Estimated by a model fitted to DFT

## Fm-3m Cu(100) on P63cm YInO3(10-10)
ML-predicted r2SCAN+rVV10 results
remark: this method failed a lab check: work of separation
work of separation W_sep: 1.39 J/m²